About these data: all values are estimated by a machine-learned model of the named method and are neither calculated nor measured. Some random noise has been added.

According to estimated r2SCAN, the relaxed separation work for Ag(111) on rhombohedral perovskite-type LaAlO3(10-14) with N at 0.18 monolayer coverage trapped beneath the film (remark: not checked against measurements) equals 1.0 J/m².
For the work of separation of the interface between Ru(0001) and Fe2P-type Pd2Si(11-21) containing 3.8e14 atoms/cm² of O (remark: not checked against measurements), estimated r2SCAN yields 2.1 J/m².
If you need the relaxed film-substrate work of separation for W(110) in contact with CaO(110) (rock salt structure) across an interface containing O at 0.67 monolayer coverage (remark: not checked against measurements), estimated r2SCAN gives about 1.3 J/m².
The short answer is that the estimated r2SCAN+rVV10 relaxed separation energy per unit area for the NiAl(110)-on-MoSi2(001) (molybdenum disilicide structure) interface carrying F impurities at 4.9e14 cm⁻² (remark: this method has passed no lab check, and failed one on pairs that react) is 1.29 J/m2.
The short answer is that the estimated r2SCAN work of separation after relaxation for Cd(0001) deposited over 11.2 atoms/nm² of C on Al-ended 211 MAX-type Ti2AlN(0001) (remark: not checked against measurements) is about 0.26 J/m2.
Modelling the CuAu(101)/Co2Si-type Ni2Si(210) junction incorporating an amount of F equivalent to 0.67 ML (remark: this method has passed no lab check, and failed one on pairs that react) with estimated r2SCAN+rVV10, one finds that the relaxed interfacial work of separation is about 0.6 J/m2.
Our estimated r2SCAN+rVV10 estimate of the relaxed separation work (lower of the values for leaving the impurity on the film or on the substrate) for an overlayer of Ag(111) on X1 oxyorthosilicate-type La2SiO5(-101) with S impurities at 8.3e14 cm⁻² at the buried interface (remark: this method failed a lab check: a work of adhesion's change between two substrates) is 0.6 J/m².
The estimated r2SCAN+rVV10 result for the relaxed separation energy per unit area of an overlayer of Sn(100) on C54-type TiSi2(001) with 9.4 atoms/nm² of Si at the buried interface (remark: this method has passed no lab check, and failed one on pairs that react) is about 0.9 J/m².
Note on calcium hexaboride-type YB6(111) coated with K(110), with N at 3.50 monolayer coverage at the boundary (remark: not checked against measurements): relaxed work of adhesion with estimated r2SCAN is 1.3 J/m2.
Here the work of adhesion (energy per area to part the interface into relaxed surfaces, leaving the impurity where the energy is lower) for an interface holding 0.25 ML of H between RuAl(110) and LaAlO3(10-14) (rhombohedral perovskite structure) (remark: not checked against measurements) is given by estimated r2SCAN as 1.52 J/m2.
With estimated r2SCAN, the relaxed adhesion energy (work per area to split the interface, minimized over which surface keeps the impurity) for Ag(111) deposited over 1/2 ML of C on Ti-ended Ti5Si3(10-11) (Mn5Si3 structure) (remark: not checked against measurements) is 1.3 J/m2.
The estimated r2SCAN+rVV10 number for the relaxed separation work of W(110)/bixbyite-type Sc2O3(110) with O at 0.56 monolayer coverage between film and substrate (remark: this method failed a lab check: a work of adhesion's change between two substrates) is about 1.7 J/m².
Estimated r2SCAN puts the relaxed work of separation for the Co(0001)/rutile-type TiO2(100) junction incorporating B at a coverage of 0.47 ML (remark: not checked against measurements) at about 1.02 J/m².
If you need the work of separation for the interface between Pb(111) and V-ended V2AlC(0001) (211 MAX structure) containing H at an areal density of 9.6 nm^-2 (remark: not checked against measurements), estimated r2SCAN gives 1.0 J/m².
The estimated r2SCAN+rVV10 data give the relaxed work of separation for the interface between Mo(110) and CrB-type NbB(010) containing 10.8 atoms of F per square nanometre (remark: this method has passed no lab check, and failed one on pairs that react) as about 1.2 J/m2.
